Surrogate-model predictions

When Be(0001) on SiO2(0001) (quartz structure) is calculated with surrogate r²SCAN+rVV10 (remark: this method failed a lab check: a work of adhesion's change between two substrates), the work of separation is 0.1 J/m².
When a Pm-3m ScRh₃(111)/P4/mmm FePt(001) stack is calculated with surrogate r²SCAN+rVV10, the work of separation is 4.4 J/m².
When a Pnma SrY₂O₄(001)/P2₁/c HfO₂(10-1) stack is calculated with surrogate r²SCAN+rVV10, the work of separation is 1.6 J/m².
We ran surrogate r²SCAN+rVV10 on a Cmcm CrB(010)/P6₃/mmc MoSe₂(0001) stack (remark: this method failed a lab check: work of separation) and found that its work of separation is 1.9 J/m².
When a Cmcm YSi(111)/Pnnm FeP₂(101) stack is calculated with surrogate r²SCAN+rVV10 (remark: this method failed a lab check: work of separation), the work of separation is 2.5 J/m².
We ran surrogate r²SCAN+rVV10 on a P2₁/c La₂SiO₅(10-1)/R-3m RbLuO₂(10-14) stack and found that its work of separation is 0.9 J/m².
We ran surrogate r²SCAN+rVV10 on a Fdd2 Ba₃P₄(010)/Pnma Sn₂S₃(001) stack and found that its work of separation is 0.7 J/m².
When a Pnma Pt₃Ge₂(100)/Fm-3m Al(111) stack is calculated with surrogate r²SCAN+rVV10, the work of separation is 3.6 J/m².
We ran surrogate r²SCAN+rVV10 on Ir(111)/rutile-type ZnF₂(100) (remark: this method has passed no lab check, and failed one on pairs that react) and found that its work of separation is 0.5 J/m².
We ran surrogate r²SCAN+rVV10 on a P-3m1 Mg₃Sb₂(01-11)/P-3m1 BaMg₂Bi₂(0001) stack and found that its work of separation is 0.6 J/m².
We ran surrogate r²SCAN+rVV10 on a Fm-3m TiC(100)/Pm-3m SrMg(111) stack and found that its work of separation is 1.6 J/m².
We ran surrogate r²SCAN+rVV10 on a Fm-3m TiC(100)/Pm-3m BaSnO₃(100) stack (remark: this method failed a lab check: work of separation) and found that its work of separation is 2.6 J/m².
When an I4/mcm Mo₅Si₃(100)/P6₃/mmc Ru(10-11) stack is calculated with surrogate r²SCAN+rVV10, the work of separation is 5.1 J/m².
We ran surrogate r²SCAN+rVV10 on a R-3m Ti₈C₅(01-12)/F-43m ScNiSb(100) stack (remark: this method failed a lab check: work of separation) and found that its work of separation is 2.4 J/m².
When P-3m1 PtTe2(0001) on P-31m InSiTe3(0001) is calculated with surrogate r²SCAN+rVV10 (remark: this method failed a lab check: work of separation), the work of separation is 0.4 J/m².
When a Fm-3m CdO(100)/I-42d AgAlSe₂(110) stack is calculated with surrogate r²SCAN+rVV10, the work of separation is 1 J/m².
When P4/mmm TiAl(101) on Fm-3m BaF2(111) is calculated with surrogate r²SCAN+rVV10 (remark: this method failed a lab check: work of separation), the work of separation is 0.7 J/m².
We ran surrogate r²SCAN+rVV10 on an I4/mmm In(001)/P-3m1 La₂O₂Se(01-11) stack (remark: this method failed a lab check: work of separation) and found that its work of separation is 0.6 J/m².
We ran surrogate r²SCAN+rVV10 on an I4/mcm Nb₅Ge₃(101)/Pm-3m LaZn(110) stack and found that its work of separation is 2.8 J/m².
When a Pm-3m Pd₃Sn(111)/Fm-3m LiH(100) stack is calculated with surrogate r²SCAN+rVV10 (remark: this method failed a lab check: work of separation), the work of separation is 1 J/m².
When a Fm-3m TaN(100)/Pmmn CrSBr(001) stack is calculated with surrogate r²SCAN+rVV10 (remark: this method failed a lab check: work of separation), the work of separation is 0.5 J/m².
We ran surrogate r²SCAN+rVV10 on a Fm-3m ErAs(100)/Fm-3m Li₂O(111) stack (remark: this method failed a lab check: work of separation) and found that its work of separation is 0.6 J/m².
When a Pm-3n Nb₃Ge(111)/P6/mmm MgB₂(10-10) stack is calculated with surrogate r²SCAN+rVV10, the work of separation is 6.5 J/m².
We ran surrogate r²SCAN+rVV10 on P4/mmm TiAlN2(110) [rock salt (100)] on I4/mcm CuAl2(211) and found that its work of separation is 1.5 J/m².